Estimated by a model fitted to DFT

crystal	symmetry	case	functional	remark	result
monoclinic ZrO2	-	defect pair of a cadmium atom occupying a zirconium lattice site and a germanium atom occupying a zirconium lattice site (Cd_{Zr}–Ge_{Zr})	surrogate HSE06 hybrid DFT	shallow levels aren't counted	transition level above valence band (-1/-2) 1.33 eV
zinc-blende GaP	F-43m	defect pair of a sodium atom occupying a gallium lattice site and the sodium interstitial (Na_{Ga}–Na_{i})	estimated HSE06 hybrid DFT	-	binding energy (positive if they attract) (Na_Ga(-2) + Na_i(+1) → Na_Ga–Na_i(-1)) 1.07 eV